At the ML-HSE06 level, a (010)-oriented surface of InTaO<sub>4</sub> (indium tantalate) (P2/c) (from the bulk band edges) shows an ionization energy of 8.0 eV. According to ML-r2SCAN+U, CoAs<sub>2</sub>O<sub>4</sub>(100) surface (Fd-3m) (from the bulk band edges) has an ionization energy of 5.8 eV. At the ML-HSE06 level, Pb<sub>3</sub>GeF<sub>8</sub>(010) surface (Cm) (from the bulk band edges) shows an ionization energy of 7.2 eV. According to ML-HSE06, SrLaSi<sub>4</sub>N<sub>7</sub>(10-13) surface (P6<sub>3</sub>mc) (from the bulk band edges) has an ionization energy of 5.3 eV. According to ML-r2SCAN, Si<sub>5</sub>As<sub>6</sub>O<sub>25</sub>(02-21) surface (R3) (from the bulk band edges) has an ionization energy of 9.1 eV. At the ML-HSE06 level, C<sub>12</sub>H<sub>15</sub>NO<sub>8</sub>S(10-1) surface (P2<sub>1</sub>) (from the bulk band edges) shows an ionization energy of 6.9 eV. At the ML-r2SCAN+rVV10 level, RbCu<sub>2</sub>Sc<sub>3</sub>Te<sub>6</sub>(31-1) surface (C2/m) (from the bulk band edges) shows an ionization energy of 4.3 eV. At the ML-r2SCAN+U level, the (100) surface of Fe2CuF8 (C2/m) (from the bulk band edges) shows an ionization energy of 8.8 eV. According to ML-r2SCAN, TiSnI<sub>4</sub>O<sub>14</sub>(100) surface (C2/c) (from the bulk band edges) has an ionization energy of 7.8 eV. At the ML-r2SCAN level, the (110) surface of NaAlF4 (Cmcm) (from the bulk band edges) shows an ionization energy of 9.6 eV. At the ML-HSE06 level, KNa<sub>3</sub>Li<sub>4</sub>(O<sub>2</sub>)<sub>4</sub>(10-10) surface (P-3m1) (from the bulk band edges) shows an ionization energy of 3.9 eV. At the ML-r2SCAN level, Ca<sub>4</sub>La<sub>3</sub>LuCd<sub>4</sub>Se<sub>8</sub>S<sub>4</sub>(310) surface (C2/c) (from the bulk band edges) shows an ionization energy of 3.7 eV. According to ML-r2SCAN+rVV10, SrGeSiSe<sub>4</sub>(001) surface (P2<sub>1</sub>/m) (from the bulk band edges) has an ionization energy of 5.6 eV. At the ML-HSE06 level, K<sub>3</sub>SrPu<sub>2</sub>O<sub>9</sub>(010) surface (Cm) (from the bulk band edges) shows an ionization energy of 5.5 eV. According to ML-HSE06, AcVO<sub>4</sub>(011) surface (C222<sub>1</sub>) (from the bulk band edges) has an ionization energy of 7.8 eV. At the ML-r2SCAN level, a NaCsSeF6(11-20) slab (P312) (from the bulk band edges) shows an ionization energy of 6.9 eV.